monoclinic CaMgAg (0 0 1) surface (C2/m, no. 12)
functional: ML-DFT-r2SCAN
surface energy σ: 0.69 J m-2

cubic PrNiSb (2 1 1) surface (F4̄3m, no. 216)
functional: ML-r²SCAN+rVV10
surface energy σ: 1.34 J m-2

monoclinic ordered Sc₃GeTe₁.₅S₀.₅ (2 0 1̄) surface (C2/m, no. 12)
functional: ML-DFT-r2SCAN
surface energy σ: 0.69 J m-2

rhombohedral WPtGa₄ (011̄2) surface (R3̄, no. 148)
functional: ML-DFT-r2SCAN
surface energy σ: 1.24 J m-2

tetragonal magnesium indium selenide (1 0 3) surface (I4̄, no. 82)
functional: ML-DFT-r2SCAN
surface energy σ: 0.56 J m-2

tetragonal Mg₂MoO₆ (1 0 0) surface (P4₂/mnm, no. 136)
functional: ML-DFT-r2SCAN
surface energy σ: 0.73 J m-2

Pd5ZnAl2 (I4/mmm), (001) surface
functional: ML-DFT-r2SCAN
surface energy σ: 1.59 J m-2

Rb2ThS3 (C2/m), (001) surface
functional: ML-r²SCAN+rVV10
surface energy σ: 0.47 J m-2